Estimated by a model fitted to DFT

Q: What does ML-predicted r2SCAN+rVV10 give for the orthorhombic SrNbO3(100)/rutile IrO2(100) interface?
A: The W_sep is 3.9 J m⁻².